Properties predicted by machine learning for known or invented materials (not simulated directly).

* Pr2SnBr8 (C2/m): ML-r2SCAN+rVV10 E_CB2 − E_CB1 0.33 eV
* AlAs0.3125Sb0.6875/Al0.625Ga0.375As0.6875Sb0.3125 on In0.875Al0.125P(110): ML-HSE06 + SOC predicted energy gap of AlAs0.3125Sb0.6875 1.05 eV